Machine-learning estimates, not calculations

estimated r²SCAN+rVV10 run on P6422 TaSi2(0001) on P4/nmm LaCuOS(001) (remark: this method failed a lab check: work of separation) finished: ideal work of separation = 2.25 J/m²
estimated r²SCAN+rVV10 run on SrTl(110) on RbGeI3(110) (remark: this method failed a lab check: work of separation) finished: ideal work of separation = 0.73 J/m²
estimated r²SCAN+rVV10 run on Im-3m Nb(111) on I-42d CuBSe2(101) (remark: this method failed a lab check: work of separation) finished: ideal work of separation = 3 J/m²
estimated r²SCAN+rVV10 run on hexagonal C(0001) on Cr3Si(111) finished: ideal work of separation = 1.19 J/m²
estimated r²SCAN+rVV10 run on ScRh3(110) on Na2S(110) (remark: this method failed a lab check: work of separation) finished: ideal work of separation = 1.26 J/m²
estimated r²SCAN+rVV10 run on C2/m Ta2Te3(20-1) on P63/mcm Mn5Ge3(10-10) finished: ideal work of separation = 0.7 J/m²
estimated r²SCAN+rVV10 run on La2Hf2O7(110) on KF(100) finished: ideal work of separation = 0.65 J/m²
estimated r²SCAN+rVV10 run on Cmcm Fe3Al2Si4(010) on Fm-3m ZrO2(110) (remark: this method failed a lab check: work of separation) finished: ideal work of separation = 2.6 J/m²
estimated r²SCAN+rVV10 run on MgGeP2(110) on Bi2O2Se(101) finished: ideal work of separation = 0.6 J/m²
estimated r²SCAN+rVV10 run on Au(110) on ZnWO4(010) (remark: this method failed a lab check: work of separation) finished: ideal work of separation = 0.68 J/m²
estimated r²SCAN+rVV10 run on I-42d ZnGeP2(101) on Fm-3m CdF2(110) finished: ideal work of separation = 1.04 J/m²
estimated r²SCAN+rVV10 run on Sc2Se3(001) on Mg2Si(110) finished: ideal work of separation = 0.79 J/m²
estimated r²SCAN+rVV10 run on CaO2(001) on Sr3SiO(010) finished: ideal work of separation = 1.36 J/m²
estimated r²SCAN+rVV10 run on K3OI(100) on K2O(111) finished: ideal work of separation = 0.4 J/m²
estimated r²SCAN+rVV10 run on CsBr(110) on ZnIn2Te4(100) finished: ideal work of separation = 0.18 J/m²
estimated r²SCAN+rVV10 run on cubic ZnS(110) on CsAu(110) finished: ideal work of separation = 0.45 J/m²
estimated r²SCAN+rVV10 run on ZrGe2(010) on Ru2Si(010) finished: ideal work of separation = 3.59 J/m²
estimated r²SCAN+rVV10 run on FeRh(110) on Sc3InN(110) finished: ideal work of separation = 2.4 J/m²
estimated r²SCAN+rVV10 run on Ga2AsP(001) [zincblende (100)] on YNiSb(100) finished: ideal work of separation = 1.53 J/m²
estimated r²SCAN+rVV10 run on LaPt2(110) on Pt(111) finished: ideal work of separation = 3.73 J/m²
estimated r²SCAN+rVV10 run on Pt(110) on Y3Ge5(001) finished: ideal work of separation = 4.3 J/m²
estimated r²SCAN+rVV10 run on Nb(111) on Pd(111) finished: ideal work of separation = 4.51 J/m²
estimated r²SCAN+rVV10 run on P-421m BaTe3(100) on Pnma GeSe(100) finished: ideal work of separation = 0.24 J/m²
estimated r²SCAN+rVV10 run on Mo(110) on Mo2GaC(10-12) finished: ideal work of separation = 4.55 J/m²